Estimates for ideal, clean interfaces

{"compound": "cubic ZrC(100)/orthorhombic V₂C(111) interface", "method": "surrogate r²SCAN+rVV10", "W_sep [J/m²]": 3.2}